Interstitial Li in monoclinic Li<sub>2</sub>V<sub>4</sub>O<sub>11</sub> (space group C2/m) was studied in ML-r²SCAN with HSE06 band edges (remark: further charges may be stable), where its transition level above valence band (+1/0) equals 2.80 eV.
A Sn substitutional on In in tetragonal ordered In<sub>0.5</sub>Al<sub>0.5</sub>N (space group I-42d) was studied in ML-r²SCAN with HSE06 band edges (remark: further charges may be stable), where its transition level above valence band (+1/0) equals 2.56 eV.
Within ML-r²SCAN with HSE06 band edges, a H interstitial in sperrylite (PtAs<sub>2</sub>) (remark: further charges may be stable) is found to have a transition level above valence band (+1/0) of 0.60 eV.
Within ML-HSE06 hybrid DFT, interstitial Cu in ScZn3N3 (space group P63/mmc) (remark: further charges may be stable) is found to have a transition level above valence band (+1/0) of 1.86 eV.
Within ML-DD-RSH-CAM, an O-site vacancy in cubic Sr<sub>6</sub>SnO<sub>8</sub> (space group Fm-3m) (remark: further charges may be stable) is found to have a transition level above valence band (+1/0) of 4.22 eV.
A S-site vacancy in rhombohedral Ga<sub>2</sub>S<sub>3</sub> (space group R-3c) was studied in ML-r²SCAN with HSE06 band edges (remark: further charges may be stable), where its transition level above valence band (+1/0) equals 1.49 eV.
A N substitutional on Se in cubic ZnRh<sub>2</sub>Se<sub>4</sub> (space group Fd-3m) was studied in ML-r²SCAN with HSE06 band edges (remark: further charges may be stable), where its transition level above valence band (+1/0) equals 0.38 eV.
Within ML-r²SCAN with HSE06 band edges, a Gd substitutional on La in tetragonal La<sub>2</sub>SO<sub>6</sub> (space group I4<sub>1</sub>/acd) (remark: further charges may be stable; 4f levels left out) is found to have a transition level above valence band (+1/0) of 0.84 eV.
S on O's site in SiO2 (space group P3221) was studied in ML-r2SCAN meta-GGA (remark: further charges may be stable), where its transition level above valence band (+1/0) equals 1.42 eV.
Within ML-HSE06 hybrid DFT, interstitial H in Ag2In2SeS3 (space group C2) (remark: further charges may be stable) is found to have a transition level above valence band (+1/0) of 1.37 eV.
Interstitial P in orthorhombic CsAg<sub>2</sub>PSe<sub>3</sub>S (space group Ama2) was studied in ML-r²SCAN+rVV10 with HSE06 band edges (remark: further charges may be stable), where its transition level above valence band (+1/0) equals 0.55 eV.
Within ML-HSE06 hybrid DFT, a C substitutional on O in triclinic Ca<sub>4</sub>P<sub>6</sub>O<sub>19</sub> (space group P-1) (remark: further charges may be stable) is found to have a transition level above valence band (+1/0) of 2.81 eV.
Within ML-r²SCAN with HSE06 band edges, K on Ba's site in Ba2CrO4 (space group P21/m) (remark: further charges may be stable) is found to have a transition level above valence band (+1/0) of 0.55 eV.
Within ML-r²SCAN+rVV10 with HSE06 band edges, interstitial Nb in cubic Li<sub>3</sub>NbTe<sub>4</sub> (space group P-43m) (remark: further charges may be stable) is found to have a transition level above valence band (+1/0) of 1.35 eV.
Within ML-r²SCAN with HSE06 band edges, a F substitutional on O in monoclinic Ca<sub>3</sub>TiO<sub>5</sub> (space group C2/m) (remark: further charges may be stable) is found to have a transition level above valence band (+1/0) of 3.89 eV.
A Be antisite on the Sb site in monoclinic Be<sub>2</sub>Si<sub>2</sub>SbAs<sub>3</sub> (space group C2) was studied in ML-r²SCAN+rVV10 with HSE06 band edges (remark: further charges may be stable), where its transition level above valence band (+1/0) equals 0.08 eV.
Within ML-HSE06 hybrid DFT, Nb on Zr's site in ZrTiO4 (space group P2/c) (remark: further charges may be stable) is found to have a transition level above valence band (+1/0) of 3.43 eV.
Within ML-DD-RSH-CAM, an O-site vacancy in rhombohedral Ba<sub>3</sub>MgGeO<sub>6</sub> (space group R-3c) (remark: further charges may be stable) is found to have a transition level above valence band (+1/0) of 4.22 eV.
A F substitutional on O in tetragonal Dy<sub>4</sub>Si<sub>2</sub>O<sub>7</sub>S<sub>3</sub> (space group I4<sub>1</sub>/amd) was studied in ML-r²SCAN with HSE06 band edges (remark: further charges may be stable; 4f levels left out), where its transition level above valence band (+1/0) equals 3.40 eV.
Within ML-HSE06 hybrid DFT, a F substitutional on Se in monoclinic AlSe<sub>2</sub> (space group C2/m) (remark: further charges may be stable) is found to have a transition level above valence band (+1/0) of 0.60 eV.
Within ML-HSE06 hybrid DFT, F on O's site in Sr2Zr4O9F2 (space group C2/m) (remark: further charges may be stable) is found to have a transition level above valence band (+1/0) of 5.06 eV.
A Hf substitutional on Cu in monoclinic Cu<sub>10</sub>Te<sub>4</sub>S<sub>13</sub> (space group Cm) was studied in ML-r²SCAN with HSE06 band edges (remark: further charges may be stable), where its transition level above valence band (+1/0) equals 1.02 eV.
A H interstitial in tetragonal Pb<sub>4</sub>ZrTi<sub>3</sub>O<sub>12</sub> (space group I4mm) was studied in ML-HSE06 hybrid DFT (remark: further charges may be stable), where its transition level above valence band (+1/0) equals 2.96 eV.
Within ML-HSE06 hybrid DFT, a Fe substitutional on Mg in monoclinic Mg<sub>2</sub>ZnS<sub>3</sub> (space group Cc) (remark: further charges may be stable) is found to have a transition level above valence band (+1/0) of 1.12 eV.
A Pd substitutional on Ta in monoclinic ZnTa<sub>2</sub>O<sub>6</sub> (space group C2/m) was studied in ML-DD-RSH-CAM (remark: further charges may be stable), where its transition level above valence band (+1/0) equals 1.43 eV.
Interstitial Na in Na4WO5 (space group P-1) was studied in ML-r²SCAN with HSE06 band edges (remark: further charges may be stable), where its transition level above valence band (+1/0) equals 4.15 eV.
Within ML-r²SCAN+rVV10 with HSE06 band edges, a vanadium substitutional on Mg in cubic ordered Mg<sub>0.75</sub>Zn<sub>0.25</sub>Te (space group P-43m) (remark: further charges may be stable) is found to have a transition level above valence band (+1/0) of 1.16 eV.
S vacancy in K3WO(SH)S3 (space group Pmn21) was studied in ML-DD-RSH-CAM (remark: further charges may be stable), where its transition level above valence band (+1/0) equals 2.49 eV.
A Br substitutional on Se in orthorhombic SiSeS (space group Cmmm) was studied in ML-r²SCAN+rVV10 with HSE06 band edges (remark: further charges may be stable), where its transition level above valence band (+1/0) equals 1.71 eV.
Within ML-HSE06 hybrid DFT, a Si substitutional on Ga in orthorhombic Ga<sub>2</sub>Al<sub>2</sub>As<sub>2</sub>O<sub>9</sub> (space group Pbam) (remark: further charges may be stable) is found to have a transition level above valence band (+1/0) of 3.56 eV.
A F substitutional on O in monoclinic PdGeO<sub>4</sub> (space group C2/m) was studied in ML-r²SCAN+rVV10 with HSE06 band edges (remark: further charges may be stable), where its transition level above valence band (+1/0) equals 2.01 eV.
A Tb substitutional on Mg in orthorhombic Cs<sub>4</sub>Mg<sub>3</sub>H<sub>10</sub> (space group Cmce) was studied in ML-HSE06 hybrid DFT (remark: further charges may be stable; 4f levels left out), where its transition level above valence band (+1/0) equals 3.05 eV.